Surrogate-model predictions

Calculations on migration of interstitial Fe in ZnO in P63mc (wurtzite, charge +3) with surrogate r2SCAN yield a rate-limiting migration barrier of 0.97 eV.
Calculations on the nearest-neighbour configuration of Mo on the C sublattice and a single Be atom replacing C in diamond with ML-estimated HSE06 yield a binding energy of the neutral pair of 7.66 eV.
With estimated HSE06, we obtain for an interstitial H atom as a nearest neighbour of one H atom in an interstitial position in bixbyite In2O3 in Ia-3 a binding energy for H_i(+1) + H_i(+1) → H_i–H_i(+2) of -0.28 eV.
With ML-estimated r2SCAN, we obtain for the 0 state of C_O bound to a nearest-neighbour O vacancy in wurtzite BeO a migration barrier of 3.3 eV.
Calculations on the first-neighbour pair formed by Sb at a site normally held by Hf and a single Ta atom replacing Zr in HfZrO4 in Pc (an ordered alloy) with estimated HSE06 yield an energy gain upon Sb_Hf(-1) + Ta_Zr(-1) → Sb_Hf–Ta_Zr(-2) of 0.13 eV.
Calculations on C at an interstitial site in the first coordination shell of Ti at a site normally held by Zr in monoclinic ZrO2 in P21/c with ML-HSE06 (remark: shallow levels aren't counted) yield a transition level above valence band (+2/+1) of 2.89 eV.
Calculations on a nearest-neighbor pair of Mo in place of one Ga atom and As replacing a Ga atom in hexagonal GaN with ML-estimated HSE06 yield a binding energy with the Fermi level at the valence band's top of -2.46 eV.
Calculations on a complex of one Mn atom in place of a host Al atom and the Ga-on-Al substitution at nearest-neighbour separation in wurtzite AlN with ML-estimated HSE06 yield a fixed-charge binding energy (q = +2) of -0.01 eV.
Calculations on a vacancy of O next to interstitial Na in cubic Sc2O3 in Ia-3 with ML-predicted HSE06 (remark: shallow levels aren't counted) yield a transition level above valence band (+3/+2) of 3.23 eV.
Calculations on the Al_Ga-Mn_Ga complex in beta-Ga2O3 in C2/m with ML-estimated HSE06 yield an energy gain upon Al_Ga(0) + Mn_Ga(-1) → Al_Ga–Mn_Ga(-1) of -0.01 eV.
Calculations on Sn at a site normally held by Al and C at an interstitial site side by side in alpha-Al2O3 in R-3c with ML-estimated HSE06 (remark: shallow levels aren't counted) yield a thermodynamic charge transition level (+1/0) from the valence band of 4.41 eV.
With ML-HSE06, we obtain for P replacing a N atom paired with a Zn_B substitution in h-BN in P63/mmc a binding energy (positive if they attract) (between neutral defects) of 1.59 eV.